Machine-learning estimates, not calculations

[estimated r2SCAN+rVV10] MgH₂(100)/SrTiO₃(100) interface: ideal work of separation = 0.9 J/m2
[estimated r2SCAN+rVV10] Nb₂O₅(100)/K₂SO₄(100) interface: ideal work of separation = 0.6 J/m2
[estimated r2SCAN+rVV10] MnF₂(110)/CdBr₂(0001) [4H polytype] interface: ideal work of separation = 0.2 J/m2
[estimated r2SCAN+rVV10] Ba₂ZnO₃(001)/LiF(100) interface: ideal work of separation = 0.5 J/m2
[estimated r2SCAN+rVV10] F-43m TiPtGe(100) on Fm-3m PbSe(100): ideal work of separation = 1.7 J/m2
[estimated r2SCAN+rVV10] R-3m CuFeO2(01-12) on P-3m1 CaMg2N2(0001): ideal work of separation = 1.4 J/m2
[estimated r2SCAN+rVV10] LaGa₂(101̄1)/TiAl(101) interface: ideal work of separation = 2.3 J/m2
[estimated r2SCAN+rVV10] ZrSi(001)/ZnTe(110) interface (remark: this method failed a lab check: work of separation): ideal work of separation = 1.1 J/m2